Estimates for ideal, clean interfaces

| crystal | method | remark | work of separation [J/m²] |
|---|---|---|---|
| PbO(001) with a Mg(0001) overlayer | estimated r2SCAN+rVV10 | this method failed a lab check: a work of adhesion's change between two substrates | 0.3 |
| tetragonal ZnF2(110) covered by hexagonal CdSe(10-10) | estimated r2SCAN+rVV10 | - | 0.4 |
| Pm-3m LaPb3(100) on R-3m MgCN2(01-12) | estimated r2SCAN+rVV10 | this method failed a lab check: work of separation | 0.8 |
| P213 PtAl(100) on R-3m RbLaO2(10-14) | estimated r2SCAN+rVV10 | this method failed a lab check: work of separation | 1 |
| monoclinic ScTaO4(110) covered by monoclinic SrBi2O4(100) | estimated r2SCAN+rVV10 | - | 0.5 |
| P-3m1 AgScSe2(0001) on F-43m GaAs(111)A | estimated r2SCAN+rVV10 | - | 1.1 |
| trigonal Co2AlSi2(11-20) covered by α-V3S(110) | estimated r2SCAN+rVV10 | - | 3.1 |
| CsCl-type YbIn(100) covered by hexagonal TaB2(0001) | estimated r2SCAN+rVV10 | - | 3.5 |